# Surrogate-model predictions for materials that may not exist (not calculations)

formula & space group & theory & vibrational free energy (50 K) [meV/atom] \\
\hline
Tl3Br2Cl & Immm & ML-r²SCAN+rVV10 & 9.0 \\